Machine-learning estimates (not first-principles results)

Rb2Cs2P2O7 in C2/m, No. 12
functional: ML-r2SCAN
average electron effective mass: 0.47 m_0

amorphous W38Sn33Mo17N12
functional: ML-r2SCAN
remark: a learned potential made the glass
mass density (ρ): 11.65 g/cm³

β-Al0.5In0.25Ga1.25O3/β-AlIn0.5Ga0.5O3 on β-Al0.75Ga1.25O3(−201)
functional: an ML model of a dielectric-dependent hybrid + spin-orbit coupling
remark: this method failed a lab check
conduction band lineup (β-AlIn0.5Ga0.5O3 measured from β-Al0.5In0.25Ga1.25O3): -0.02 eV

CaHBr(001) [P4/nmm] on top of LaAlO3(110) [Pm-3m]
functional: ML-r2SCAN+rVV10
remark: this method failed a lab check
ideal work of separation (W_sep): 0.36 J m⁻²

Sn3W in contact with a-HfO2, with 7 interfacial O atoms per nm²
functional: ML-r2SCAN
remark: a learned potential made the glass; this method failed a lab check
gate electrode EWF: 4.58 eV

Pr2Sc4B7C8 in C2/m, No. 12
functional: ML-r2SCAN
average linear thermal expansion coefficient at 300 K: 6.1 ppm/K

amorphous As17Te83
functional: an ML model of a learned potential
mass density (ρ): 5.72 g/cm³

FePtTeO6 in P-31c, No. 163
functional: ML-r2SCAN+U and HSE06
static relative permittivity: 12.2